Predictions of a model fitted to DFT for real and hypothetical materials

Within ML-r²SCAN, Nb2Rh2AlBi (space group I-42d, #122) is found to have an estimated dE_g/d ln V of 0.18 eV.

Zn8TcIr3Au5 (space group P42/mmc) was studied in ML-r²SCAN, where its C66 equals 62.3 GPa.

Within ML-r²SCAN, RbFe3Ni9Ag3Pd24O8 (space group P-3m1, #164) is found to have a magnon energy bandwidth of 128 meV.

Within ML-r2SCAN+rVV10, Ba2In2Bi2Hf (space group C2/m, #12) is found to have a binding energy per atom relative to free atoms (SOC included) of 3.48 eV atom⁻¹.

Within ML-r²SCAN, Sr3LaTaO8 (space group Cmc21) is found to have a phonon contribution to the Helmholtz free energy (T = 100 K) of 50.2 meV atom⁻¹.

Within ML-r2SCAN shifted to the HSE06 gap, RbKReH9 (space group Pnma, #62) is found to have a refractive index at a wavelength of 589 nm of 1.75.

Within ML-r²SCAN, Rb4Sr3CaC4O12F4 (space group P-6m2, #187) is found to have a largest shear piezoelectric strain coefficient of 3.4 pC/N.

SnTeO4 (space group P21/c) was studied in ML-HSE, where its birefringence magnitude equals 0.158.

Ta2TiAl2Mo2Pt (space group P2_1/m, #11) was studied in ML-r²SCAN, where its imaginary part of the dielectric constant at a wavelength of 633 nm equals 27.5.

Sr2InAlO5 (space group Imma) was studied in ML-r²SCAN, where its inverse volume compressibility equals 124 GPa.

Within ML-HSE, Sr2Hf3O8 (space group P6_3, #173) is found to have an estimated Eg (direct) of 5.86 eV.

Within ML-r2SCAN+U, Rh2LaVO6 (space group R3) is found to have an estimated V(∂Eg^dir/∂V) of -0.51 eV.